Q: What does ML-HSE06 give for a carbon-on-oxygen substitution in calcium molybdenum oxide (CaMoO4) (space group Cmcm) (remark: further charges may be stable)?
A: The acceptor ionization energy (0/-1) is 4.09 eV.

Q: What does ML-HSE06 give for a zirconium-on-samarium substitution in Sm2Sn2O5Se2 (space group I4/mmm) (remark: further charges may be stable; 4f levels left out)?
A: The acceptor ionization energy (0/-1) is 2.03 eV.

Q: What does ML-r2SCAN with HSE06 band edges give for a bromine-on-sulfur substitution in arsenopyrite-type FeSbS (remark: further charges may be stable)?
A: The acceptor ionization energy (0/-1) is 1.20 eV.

Task: estimate the ML-r2SCAN with HSE06 band edges result for an yttrium vacancy in YSn9TeW3AuO19 (space group I-4) (remark: further charges may be stable).
Answer: acceptor ionization energy (0/-1) 0.49 eV

Task: estimate the ML-r2SCAN+rVV10 with HSE06 band edges result for a hydrogen vacancy in C6H6NNaO3S (space group P2_1/c) (remark: further charges may be stable).
Answer: acceptor ionization energy (0/-1) 2.50 eV

Q: What does ML-r2SCAN+rVV10 with HSE06 band edges give for a chromium-on-magnesium substitution in MgCd3S4 (space group P-43m) (remark: further charges may be stable)?
A: The acceptor ionization energy (0/-1) is 2.73 eV.

Q: What does ML-DD-RSH-CAM give for a carbon-on-selenium substitution in La2CuAlSe5 (space group Cmc2_1) (remark: further charges may be stable)?
A: The acceptor ionization energy (0/-1) is 1.10 eV.

Task: estimate the ML-DD-RSH-CAM result for an arsenic vacancy in zinc silicon diarsenide (ZnSiAs2) (space group I-42d) (remark: further charges may be stable).
Answer: acceptor ionization energy (0/-1) 0.65 eV

Q: What does ML-r2SCAN+rVV10 with HSE06 band edges give for a nitrogen interstitial in Ba3PN (space group P6_3/mmc) (remark: further charges may be stable)?
A: The acceptor ionization energy (0/-1) is 0.95 eV.

Q: What does ML-HSE06 give for Sb on Te's site in La2Te3 (space group P-3m1) (remark: further charges may be stable)?
A: The acceptor ionization energy (0/-1) is 0.54 eV.

Q: What does ML-HSE06 give for a fluorine vacancy in barium hexafluorostannate (BaSnF6) (space group R-3m) (remark: further charges may be stable)?
A: The acceptor ionization energy (0/-1) is 5.58 eV.

Q: What does ML-DD-RSH-CAM give for a carbon-on-oxygen substitution in double perovskite Sr2YSbO6 (remark: further charges may be stable)?
A: The acceptor ionization energy (0/-1) is 4.85 eV.